Surrogate-model predictions

According to ML-predicted r²SCAN+rVV10, a hexagonal K3Bi(0001)/tetragonal CuInS2(101) stack has a W_sep of 0.76 J/m².
At the ML-predicted r²SCAN+rVV10 level, a tetragonal Nb3Si(110)/hexagonal K3As(0001) stack (remark: this method failed a lab check: work of separation) shows a W_sep of 1.04 J/m².
At the ML-predicted r²SCAN+rVV10 level, a cubic Ir(100)/tetragonal Hf2Si(211) stack shows a W_sep of 6.15 J/m².
At the ML-predicted r²SCAN+rVV10 level, a rhombohedral InF3(01-12)/rhombohedral ZnSnF6(01-12) stack shows a W_sep of 1.37 J/m².
At the ML-predicted r²SCAN+rVV10 level, the Cu3Au(111)/Mo-terminated Mo3Si(001) (A15 type) interface (remark: this method has passed no lab check, and failed one on pairs that react) shows a W_sep of 3.27 J/m².
At the ML-predicted r²SCAN+rVV10 level, a rock-salt TbAs(100)/tetragonal Ti5Si4(001) stack shows a W_sep of 1.91 J/m².
According to ML-predicted r²SCAN+rVV10, an orthorhombic PbCl2(001)/cubic SnTe(111) stack has a W_sep of 0.37 J/m².
At the ML-predicted r²SCAN+rVV10 level, a hexagonal ZnO(11-20)/olivine-type Ca2GeO4(010) stack shows a W_sep of 1.24 J/m².